Estimates from a network trained on simulations

When a film of Sr(001) on scheelite-type BaWO₄(001) is calculated with ML-r2SCAN+rVV10 (remark: this method failed a lab check), the interfacial cleavage energy is 0.67 J/m2.

We ran ML-r2SCAN+rVV10 on a film of AgMg(110) on wurtzite-type ZnO(112̄0) (remark: this method failed a lab check) and found that its interfacial cleavage energy is 1.53 J/m2.

We ran ML-r2SCAN+rVV10 on a film of CuAu(101) on Pd-terminated delafossite-type PdCoO₂(0001) (remark: this method failed a lab check) and found that its interfacial cleavage energy is 3.73 J/m2.

We ran ML-r2SCAN+rVV10 on a film of Cr(110) on molybdenum disilicide-type WSi₂(001) (remark: this method failed a lab check) and found that its interfacial cleavage energy is 4.22 J/m2.

When Pt(111) on Li3PO4(110) (lithiophosphate structure) is calculated with ML-r2SCAN+rVV10 (remark: this method failed a lab check), the interfacial cleavage energy is 0.65 J/m2.

When a film of Ag(111) on Si-terminated W5Si3-type W₅Si₃(110) is calculated with ML-r2SCAN+rVV10 (remark: this method failed a lab check), the interfacial cleavage energy is 2.04 J/m2.

When RuAl(110) on MgO(001) (rock salt structure) is calculated with ML-r2SCAN+rVV10 (remark: this method failed a lab check), the interfacial cleavage energy is 0.88 J/m2.

When a film of CoAl(110) on orthorhombic perovskite-type SrHfO₃(001) is calculated with ML-r2SCAN+rVV10 (remark: this method failed a lab check), the interfacial cleavage energy is 1.53 J/m2.